Surrogate-model predictions

With surrogate HSE, we obtain for a Ta–vacancy defect pair (Ta<sub>Al</sub>–V<sub>Al</sub>) in α-Al<sub>2</sub>O<sub>3</sub> (remark: shallow levels aren't counted) a (0/+1) charge transition level below the CBM of 7.01 eV.
With ML-estimated HSE, we obtain for a Pd–Se defect pair (Pd<sub>Si</sub>–Se<sub>Ge</sub>) in zinc-blende Si<sub>0.5</sub>Ge<sub>0.5</sub> (chemically ordered alloy) (remark: shallow levels aren't counted) a (0/+1) charge transition level below the CBM of 0.79 eV.